Mg5HgSe2S4 (Pc); ML-r²SCAN+rVV10; Debye temperature from the mean phonon frequency: 410 K
CrInMo₂NiO₁₁Zn (Imma, No. 74); ML-r²SCAN+U; Debye temperature from the mean phonon frequency: 727 K
CaMn₃O₄ (Pm3̄n, No. 223); ML-r²SCAN+U; Debye temperature from the mean phonon frequency: 548 K
rubidium ozonide (I4/mcm, No. 140); ML-r²SCAN; Debye temperature from the mean phonon frequency: 585 K
BiNiSc3O7 (Aem2); ML-r²SCAN+U; Debye temperature from the mean phonon frequency: 650 K
Cl₁₁CsSr₅ (C2/m, No. 12); ML-r²SCAN+rVV10; Debye temperature from the mean phonon frequency: 249 K
germanium(II) bromide (P6₃mc, No. 186); ML-r²SCAN+rVV10; Debye temperature from the mean phonon frequency: 191 K
Ag₂PtS₄Sn (P1, No. 1); ML-r²SCAN; Debye temperature from the mean phonon frequency: 341 K
PrTe₂Tl (R3̄m, No. 166); ML-r²SCAN+rVV10; Debye temperature from the mean phonon frequency: 153 K
AlGa₂Ru (P4₂/mmc, No. 131); ML-r²SCAN; Debye temperature from the mean phonon frequency: 374 K
CuHo₂ISe₄ (Cmcm, No. 63); ML-r²SCAN+rVV10; Debye temperature from the mean phonon frequency: 238 K
Fe₄Ga₂O₉ (Pbam, No. 55); ML-r²SCAN+U; Debye temperature from the mean phonon frequency: 708 K
B₂H₄Li₂O₈ (P2₁/c, No. 14); ML-r²SCAN+rVV10; Debye temperature from the mean phonon frequency: 1624 K
sodium hyperoxide (P1̄, No. 2); ML-r²SCAN; Debye temperature from the mean phonon frequency: 580 K
Y2AtBr2 (C2/m); ML-r²SCAN+rVV10; Debye temperature from the mean phonon frequency: 217 K
As₂Cd₂ISb (P4̄2₁c, No. 114); ML-r²SCAN+rVV10; Debye temperature from the mean phonon frequency: 224 K